amorphous Al66Sr34 oxynitride with 31% N by ML-r2SCAN+rVV10 (remark: a learned potential made the glass) => energy of formation -2.60 eV atom⁻¹
monoclinic Cs2Cr3Ge4Si3O24 (space group #5) by ML-DFT (r2SCAN) (remark: without LO-TO splitting) => highest Γ-point phonon frequency 1106 cm-1
orthorhombic TeMnAsBi (space group #24), Sb substitutional on Te (Sb_Te) by ML-DD-RSH-CAM (remark: further charges may be stable) => transition level ε(0/−) measured from the VBM 0.28 eV
monoclinic Pb3SiO5 (space group #4), (101) face by ML-DFT (r2SCAN) => valence band maximum below the vacuum level 5.32 eV
NaMg3Cr2H13 (space group P-3m1) by ML-DFT (r2SCAN) => CBM effective mass 1.35 m0
K0.5Na0.5SbO3/Ca0.5Pb0.5Sn0.5Ti0.5O3 heterojunction on a (001) KTa0.25Sb0.75O3 substrate by an ML model of a dielectric-dependent hybrid + spin-orbit coupling (remark: this method failed a lab check) => CBO (Ca0.5Pb0.5Sn0.5Ti0.5O3 − K0.5Na0.5SbO3) 2.76 eV
triclinic Gd4Ti3Se12 (space group #2), (-121) face by ML-DFT (r2SCAN) => specific surface energy 0.40 J/m^2
(Ba,Rb)Ox-inserted amorphous SiO2/HfO2 (inserted cations: 75% Ba, 25% Rb) by ML-DFT (r2SCAN) (remark: a learned potential made the glass; this method failed a lab check; the HfO2 is largely crystalline) => shift in threshold voltage -1.555 V
ZnF2(100) [P42/mnm]/SiO2(10-10) [P3221] interface by ML-r2SCAN+rVV10 with HSE06 band edges => VBO (ZnF2 − SiO2) -0.53 eV
GaAs0.9375Sb0.0625/GaAs0.8125Sb0.1875 on Al0.6875Ga0.3125As(001) by ML-HSE06 + spin-orbit coupling (remark: this method failed a lab check) => VBO (GaAs0.9375Sb0.0625 − GaAs0.8125Sb0.1875) -0.18 eV
ScAl3(111) [Pm-3m] on MoS2(0001) [R3m], fit 2 by ML-r2SCAN+rVV10 with HSE06 band edges (remark: this method failed a lab check) => Schottky barrier height for electrons 0.45 eV
trigonal Cu2Ni4PC3 (space group #162) by ML-DFT (r2SCAN) => ρ(300 K) 25.8 μΩ cm
InAlP2(110) contacted by RuB2 by ML-DFT (r2SCAN) => interface energy per unit area 1.33 J/m^2
orthorhombic LaTi3O6 (space group #19), (021) face by ML-r2SCAN+U => valence band maximum below the vacuum level 3.31 eV
Y6RhMg2 (space group P-62m) by ML-DFT (r2SCAN) => bare plasma frequency ωpl 2.20 eV
tetragonal C24H20AsI (space group #82), (112) face by ML-r2SCAN+rVV10 => specific surface energy 0.11 J/m^2
trigonal Ca7MgBe13As14 (space group #143) by ML-hybrid DFT (HSE06) => estimated band gap Eg 1.20 eV
monoclinic Cu3NbSe3S (space group #9) by ML-DFT (r2SCAN) => enthalpy of formation -0.62 eV atom⁻¹
tetragonal Sr2ZnPb2OS6 (space group #113), (110) face, from the bulk band edges by ML-hybrid DFT (HSE06) => valence band maximum below the vacuum level 6.08 eV
tetragonal CaTiTaIr2 (space group #119) by ML-DFT (r2SCAN) => enthalpy of formation -0.70 eV atom⁻¹
amorphous Y1O0.6N0.6 on monolayer WSe2 by ML-r2SCAN with hybrid band edges (remark: a learned potential made the glass; this method failed a lab check) => CBO (Y1O0.6N0.6 − WSe2) 1.71 eV
rhombohedral CrInNiIrRh8 (space group #148) by ML-DFT (r2SCAN) => compression modulus 240 GPa
rhombohedral Mg3Zn4Sr (space group #166), (0001) face by ML-DFT (r2SCAN) => specific surface energy 0.70 J/m^2
O-terminated diamond(100) contacted by Zn by ML-DFT (r2SCAN) => interface energy per unit area -2.15 J/m^2
non-crystalline Mg–Sb–Te–Se (12 at.% Mg, 30 at.% Sb, 44 at.% Te and 14 at.% Se) by ML-r2SCAN with HSE06's shift (remark: a learned potential made the glass; this method failed a lab check) => estimated Tauc-plot optical bandgap 1.00 eV
monoclinic P2Te3 (space group #12), P-on-Te antisite (P_Te) by ML-r2SCAN+rVV10 with HSE06 band edges (remark: further charges may be stable) => transition level ε(0/−) measured from the VBM 0.07 eV
a-Ca–Ti–Ir–B (72 at.% Ca, 22 at.% Ti, 3 at.% Ir and 3 at.% B) by ML-DFT (r2SCAN) (remark: a learned potential made the glass; the modulus is about 15% above a fully relaxed glass's) => Young's modulus of elasticity 21.0 GPa
triclinic Mg5Pt3Mn2O10 (space group #2) by ML-r2SCAN+U => G 82 GPa
V(110)–Sn-terminated orthorhombic perovskite-structured SrSnO3(010) interface by ML-r2SCAN+rVV10 with HSE06 band edges => Schottky barrier height for electrons 0.07 eV
AlInSn2Se3S3 (space group C2/m) by ML-r2SCAN and r2SCAN+rVV10 => static dielectric constant κ 20.6
tetragonal Ag2FeAlO4 (space group #82) by ML-DFT (r2SCAN) => ε∞ 4.97
YAu2Zn3 (space group P6/mmm) by ML-DFT (r2SCAN) => enthalpy of formation -0.52 eV atom⁻¹